ScVSi in P-62m by ML-r²SCAN => modulus of rigidity (G) 73 GPa
LiBeInGaFeP₄ in No. 156 by ML-r²SCAN => modulus of rigidity (G) 39.4 GPa
AgCoSn2 in P2/m by ML-r²SCAN => modulus of rigidity (G) 40.0 GPa
LaAlI₆ in No. 2 by ML-r²SCAN => modulus of rigidity (G) 3.71 GPa
KRuIrAlAs in Imm2 by ML-r²SCAN => modulus of rigidity (G) 29.6 GPa
In₄Ir₃AuS₉O₃ in No. 2 by ML-r²SCAN+rVV10 => modulus of rigidity (G) 36.0 GPa
SrMg₅Zn₂ in No. 71 by ML-r²SCAN => modulus of rigidity (G) 21.8 GPa
La₁₂Ni₃Ir₄Pt₂ in No. 12 by ML-r²SCAN => modulus of rigidity (G) 17.3 GPa
SrZn₃O₄ in No. 121 by ML-r²SCAN+rVV10 => modulus of rigidity (G) 24.3 GPa
Na₉Li₃Nb₃PO₁₆ in No. 54 by ML-r²SCAN => modulus of rigidity (G) 44.6 GPa
Zr₂Cu₃ in No. 139 by ML-r²SCAN => modulus of rigidity (G) 41.5 GPa
CaScPt2 in P4/mmm by ML-r²SCAN => modulus of rigidity (G) 40.0 GPa
BaGeO₂S in No. 123 by ML-r²SCAN+rVV10 => modulus of rigidity (G) 72 GPa
AgZnGaSe₃ in No. 122 by ML-r²SCAN+rVV10 => modulus of rigidity (G) 20.5 GPa
TiRuGaC in No. 186 by ML-r²SCAN => modulus of rigidity (G) 97 GPa
W23Rh48Si in Pm by ML-r²SCAN => modulus of rigidity (G) 145 GPa
NbRhCu4 in F-43m by ML-r²SCAN => modulus of rigidity (G) 86 GPa
Y₅Ga₄AgPd₈Pb₁₃ in No. 111 by ML-r²SCAN => modulus of rigidity (G) 21.5 GPa
RuIr₃ in No. 217 by ML-r²SCAN => modulus of rigidity (G) 213 GPa
Se₆C₁₃O₁₂S₂ in No. 45 by ML-r²SCAN+rVV10 => modulus of rigidity (G) 6.4 GPa
ErPd3Zn2 in P63/mmc by ML-r²SCAN => modulus of rigidity (G) 44.3 GPa
ScZnAl₄Ga₂ in No. 123 by ML-r²SCAN => modulus of rigidity (G) 41.0 GPa
MgTi₃V₂Si₂O₁₆ in No. 81 by ML-r²SCAN => modulus of rigidity (G) 48.7 GPa
Hf2SnSiO8 in R-3 by ML-r²SCAN => modulus of rigidity (G) 97 GPa